Estimated by a model fitted to DFT

| Compound | Functional | Remark | Work of separation per unit area [J/m²] |
|---|---|---|---|
| cubic ZrIr3(100)/tetragonal CoPt(101) stack | ML-predicted r2SCAN+rVV10 | - | 4.51 |
| cubic MgAl2O4(100)/cubic GaP(110) stack | ML-predicted r2SCAN+rVV10 | - | 1.71 |
| fcc Pb(111)/tetragonal Co2B(110) stack | ML-predicted r2SCAN+rVV10 | - | 2.99 |
| bcc Nb(110)/orthorhombic CaH2(100) stack | ML-predicted r2SCAN+rVV10 | this method failed a lab check: work of separation | 1.82 |